A fitted model's guesses (not simulated directly).

When Ge on Sb's site in SrMg2Sb2 (P-3m1) is calculated with ML-HSE06 (remark: further charges may be stable), the (+/0) donor level above the valence band is 0.01 eV.
When La on Ca's site in CaSnO3 (R-3) is calculated with ML-HSE06 (remark: further charges may be stable), the (+/0) donor level above the valence band is 4.77 eV.
When Nb3TiO6 (P1) is calculated with ML-r2SCAN+U, the shear modulus is 79 GPa.
When the tetragonal HgNa₂Te₂(112) surface (I4̄2d, tetragonal) is calculated with ML-r2SCAN+rVV10, the E_surf is 0.32 J m-2.
We ran ML-r²SCAN on IrSn2 on Si(111) and found that its interface energy E_int is 0.43 J m-2.
When tetragonal AlMg₂NaS₄ (I4̄2m, tetragonal) is calculated with ML-r2SCAN+rVV10, quasi-harmonic to first order, the r2SCAN-calculated average linear thermal expansivity at T = 300 K is 6.9 ×10⁻⁶ K⁻¹.
When the a-SiO₂/a-HfO₂ interface with B–Ba oxide interlayer (cation ratio 75:25) is calculated with ML-r²SCAN (remark: a learned potential made the glass; this method failed a lab check; the HfO2 is largely crystalline), the threshold voltage shift is -0.684 V.
We ran ML-r²SCAN on monoclinic Ni₃Sr₂Zn₂ (C2/m, monoclinic) and found that its compression modulus is 60 GPa.